crystal, symmetry, method, result
BiOI(001)/NdTe(100), -, ML-r²SCAN+rVV10, shortest interatomic distance across the interface 3.26 Å
AsO₄RaSm, Pnma, "ML-r²SCANh, of the electrons alone, at long wavelengths", real part of the refractive index 1.93
H₈IrMo₇, Pmmm, ML-r²SCAN, √⟨v_F²⟩ 4.35 ×10⁵ m/s
Be₂F₆Mn, C2/c, ML-HSE06, predicted minimum direct band gap 6.50 eV